Output of a DFT surrogate for known or invented materials (not first-principles results).

compound; space group; functional; remark; predicted energy band gap [eV]
NaMnRuF6; P4_2nm; ML-hybrid DFT (HSE06); -; 2.82
K6PbZnF12; Fdd2; ML-hybrid DFT (HSE06); -; 4.60
Tl2Hg(CO3)2; R-3m; ML-hybrid DFT (HSE06); -; 3.26
beryllium dihydride; Pa-3; ML-PBE0; -; 5.77
Mg3NbPS8; R-3m; ML-hybrid DFT (HSE06); -; 1.21
Eu3Al2P4; C2/c; ML-hybrid DFT (HSE06); -; 0.91
TiSnC2; Pna21; an ML model of an optimally tuned hybrid with spin-orbit coupling; -; 1.89
TlPdH2Cl8; P-1; ML-hybrid DFT (HSE06); -; 1.66
CdSnTe3; P4_2/mnm; ML-G0W0 with spin-orbit coupling; -; 1.11
C14H10CdN6Zn; Cccm; ML-DD-r²SCANH with spin-orbit coupling; -; 6.82
RbCuHfSe3; Cmcm; ML-QSGW; -; 1.73
C24H35Y2NO5; P1; ML-hybrid DFT (HSE06); -; 4.62
Rb8MgPb3I16; P-3; ML-hybrid DFT (HSE06); -; 3.46
RbNaLiI3; C2/m; ML-hybrid DFT (HSE06); -; 4.80
LiAg2Sn; P6_3/mmc; ML-hybrid DFT (HSE06); -; 0.00
ScGaTe2Se; Cmc2_1; ML-hybrid DFT (HSE06); -; 1.25
Rb8Fe3O8; C2/m; ML-hybrid DFT (HSE06); -; 3.09
AuAlBr3Cl; P1; an ML model of an optimally tuned hybrid with spin-orbit coupling; -; 5.30
Zr3SnO8; Cmmm; an ML model of an optimally tuned hybrid with spin-orbit coupling; -; 5.16
Hg4SiSe6; C222; ML-hybrid DFT (HSE06); -; 0.90
LiSmMo2O8; I-4; ML-hybrid DFT (HSE06); 4f levels left out; 4.70
CsGdNiO3; Cmcm; ML-hybrid DFT (HSE06); -; 3.56
HgGa2O4; I-4; ML-hybrid DFT (HSE06); -; 2.56
Rb2Na3Fe4F17; P-3; ML-hybrid DFT (HSE06); -; 5.00
CsZnH3; Cmcm; ML-hybrid DFT (HSE06); -; 4.35
CIBr2F3; Cmce; ML-hybrid DFT (HSE06); -; 2.66
ordered Hg0.25Cd0.75S; R3c; ML-hybrid DFT (HSE06); -; 1.61
rubidium perrhenate; Cmc2_1; ML-PBE0; -; 6.03
potassium tetrabromoindate; Pnna; ML-hybrid DFT (HSE06); -; 4.10
Tutton salt (NH4)2Ni(SO4)2·6H2O; -; ML-hybrid DFT (HSE06); -; 6.33
AgHgSe2; P-3m1; ML-hybrid DFT (HSE06); -; 0.00
YLiS2; Pc; ML-hybrid DFT (HSE06); -; 3.01